Estimates for ideal, clean interfaces

With estimated r2SCAN+rVV10, we obtain for Pm-3m NiAl(110) on Cmc21 ZrGeTe4(010) (remark: this method failed a lab check: work of separation) an interfacial work of separation of 0.6 J m⁻².
Calculations on B2 SmRh (100) on cubic sodium chloride (100) with estimated r2SCAN+rVV10 (remark: this method failed a lab check: work of separation) yield an interfacial work of separation of 0.62 J m⁻².
Calculations on trigonal GST (0001) on cubic strontium oxide (100) with estimated r2SCAN+rVV10 yield an interfacial work of separation of 0.36 J m⁻².
Calculations on Tl(0001) on PbWO4(001) (scheelite structure) with estimated r2SCAN+rVV10 (remark: this method failed a lab check: a work of adhesion's change between two substrates) yield an interfacial work of separation of 0.51 J m⁻².
With estimated r2SCAN+rVV10, we obtain for tetragonal bismuth oxychloride (001) on orthorhombic strontium bismuth tantalate (100) an interfacial work of separation of 0.45 J m⁻².
Calculations on P4/nmm CuMnAs(100) on Im-3m Mo(100) with estimated r2SCAN+rVV10 yield an interfacial work of separation of 3.6 J m⁻².
Calculations on the tungsten disilicide (001)/cadmium (0001) interface with estimated r2SCAN+rVV10 (remark: this method has passed no lab check, and failed one on pairs that react) yield an interfacial work of separation of 1.58 J m⁻².
Calculations on tetragonal VNi3 (001) on cubic strontium fluoride (110) with estimated r2SCAN+rVV10 (remark: this method failed a lab check: work of separation) yield an interfacial work of separation of 0.77 J m⁻².
With estimated r2SCAN+rVV10, we obtain for orthorhombic lanthanum indate (100) on tetragonal BST50 (100) [perovskite (110)] an interfacial work of separation of 2.49 J m⁻².
With estimated r2SCAN+rVV10, we obtain for orthorhombic Rb2P3 (001) on tetragonal copper aluminum disulfide (101) an interfacial work of separation of 0.42 J m⁻².
With estimated r2SCAN+rVV10, we obtain for P63/mmc LiO(10-10) on I4/mmm Ba2PbO4(001) an interfacial work of separation of 0.82 J m⁻².
Calculations on rhombohedral molybdenum disulfide (0001) on rhombohedral KSmS2 (0001) with estimated r2SCAN+rVV10 yield an interfacial work of separation of 0.24 J m⁻².
With estimated r2SCAN+rVV10, we obtain for CuPd(110) on LaOCl(001) (matlockite structure) (remark: this method failed a lab check: a work of adhesion's change between two substrates) an interfacial work of separation of 0.65 J m⁻².
Calculations on fcc copper (100) on tetragonal strontium molybdate (101) with estimated r2SCAN+rVV10 (remark: this method failed a lab check: work of separation) yield an interfacial work of separation of 0.64 J m⁻².
Calculations on cubic yttrium phosphide (100) on tetragonal CuAu (101) with estimated r2SCAN+rVV10 yield an interfacial work of separation of 1.6 J m⁻².
With estimated r2SCAN+rVV10, we obtain for cubic niobium nitride (100) on rhombohedral perovskite LaCuO3 (10-14) an interfacial work of separation of 4.42 J m⁻².